# Estimates from a network trained on simulations (not calculations)

ML-DFT-r2SCAN predicts that AlSiP3 [Pnma, #62] has a Poisson ratio of 0.206.
ML-DFT-r2SCAN gives Y4Rh9Sc5 [R-3m, #166] an optical absorption per unit volume of a small spherical particle in water between 700 and 1350 nm of 5.27 μm²/μm³.
ML-r2SCAN+rVV10 shifted to the HSE06 gap predicts that Fr8Ce6PuNpSe16 [P1] has a n at 589 nm of 2.24.
ML-DFT-HSE06 predicts that Hf2NpAg6Br24 [P-1, #2] has a predicted smallest direct gap of 0.98 eV.
ML-DFT-r2SCAN predicts that Sr3Ir2Ag3 [Cmcm, #63] has a root-mean-square Fermi velocity of 3.76 ×10⁵ m/s.
ML-DFT-r2SCAN gives LiHfPd [I4mm, #107] a cell volume per atom of 16.6 A^3/atom.
ML-r2SCAN shifted to the HSE06 gap gives BaAl3Zn2P3O15 [P2/c, #13] a n at 589 nm of 1.61.
ML-DFT-r2SCAN predicts that Sc3AlO [Pm-3m, #221] has a T_Debye of 582 K.
ML-DFT-HSE06 gives Na4CaSO6 [C2] a predicted band gap in the presence of spin-orbit coupling of 4.39 eV.
ML-DFT-r2SCAN gives CuMgGaS3 [Cm, #8] a k²_max (thickness-shear mode) of 2.1 %.
ML-DFT-r2SCAN gives La2Mg3Ga2 [C2/m, #12] a B/G ratio of 1.72.
ML-DFT-r2SCAN gives InBe3 [R-3m, #166] a theoretical density of 4.78 g cm⁻³.